A fitted model's guesses for real and hypothetical materials

Q: What does ML-r2SCAN give for Pt/La site exchange in PtLa$_{2}$Ge in Amm2 (charge: 0)?
A: The E$_{f}$ (close antisite pair) is 4.02 eV.

Q: What does ML-r2SCAN give for B/Mg site exchange in Mg$_{3}$B$_{2}$ in R$\bar{3}$m (charge: 0)?
A: The E$_{f}$ (close antisite pair) is 3.44 eV.

Task: estimate the ML-r2SCAN result for Cr/Si site exchange in CrLaSi$_{3}$ in P6$_{3}$/mmc (charge: 0).
Answer: E$_{f}$ (close antisite pair) 2.62 eV

Q: What does ML-r2SCAN+rVV10 give for Al/In site exchange in ordered In$_{0.5}$Al$_{0.5}$Sb in I$\bar{4}$2d (charge: 0)?
A: The E$_{f}$ (close antisite pair) is 0.07 eV.

Q: What does ML-r2SCAN give for O/K site exchange in KO$_{2}$ in Immm (charge: 0)?
A: The E$_{f}$ (close antisite pair) is 3.45 eV.

Task: estimate the ML-r2SCAN+U result for V/Al site exchange in VAlFeO$_{5}$ in P2 (charge: 0).
Answer: E$_{f}$ (close antisite pair) 0.23 eV

Task: estimate the ML-r2SCAN result for S/Zn site exchange in ordered Mg$_{0.75}$Zn$_{0.25}$S in I$\bar{4}$2m (charge: 0).
Answer: E$_{f}$ (close antisite pair) 5.78 eV

Task: estimate the ML-r2SCAN result for Na/Sc site exchange in ScNaO$_{2}$ in R$\bar{3}$m (charge: 0).
Answer: E$_{f}$ (close antisite pair) 1.76 eV